None of the values below was calculated or measured; each is a machine-learned estimate of what the named method would yield. Some random noise has been added.

The surrogate HSE06 data give the binding energy of the complex (positive means attraction) for neutral defects for In on Ge's site next to interstitial Ru in zinc-blende SiGe (F-43m, an ordered alloy) as about 1.54 eV.
The surrogate HSE06 result for the attachment energy (one extra neutral interstitial joining a neutral cluster, positive if bound) of a single P4V defect in diamond-cubic Ge (Fd-3m) with the platinum interstitial attached is 3.62 eV.
Going by surrogate HSE06, the binding energy Eb (isolated defects minus complex) for neutral pair from neutral constituents for Ta on Ge's site next to Te on Ge's site in diamond-cubic Ge (Fd-3m) should be 1.1 eV.
Density functional theory with surrogate HSE06 puts the cluster binding energy (isolated neutral vacancy and dopants minus the neutral cluster) for a vacancy with two P and two Ga on neighbouring lattice sites in diamond-cubic Ge at about 3.9 eV.
The E_b for neutral pair from neutral constituents (> 0 is attractive) for interstitial Ni next to interstitial Sc in zinc-blende SiGe (F-43m, an ordered alloy), according to surrogate HSE06, is 1.16 eV.
